formula; space group; theory; remark; result
FrAm2Np6Br3Cl32; C2/m, no. 12; ML-HSE06; -; estimated band gap 0.95 eV
LaAg2Ni2; P-6m2, no. 187; ML-r2SCAN; -; energy of formation -0.12 eV per atom
InP(110)/InP(111)B heterointerface; -; ML-r²SCAN+rVV10 with HSE06 band edges; -; valence offset (film less substrate) -0.06 eV
ThSn4C3; R-3m, no. 166; ML-r²SCAN+rVV10; -; estimated band gap 0.00 eV
Sr(001) on a RhSi(110) (FeSi type) substrate; -; ML-r²SCAN+rVV10; this method failed a lab check; work of separation 2.06 J/m²
NaCN; Cc; ML-HSE06; -; estimated band gap 6.56 eV
C8H5NO; P21/c, no. 14; ML-HSE06; -; estimated band gap 3.14 eV
I4/mcm CuAl2(110) on Fd-3m Si(111); -; ML-r²SCAN+rVV10; this method failed a lab check; work of separation 2.38 J/m²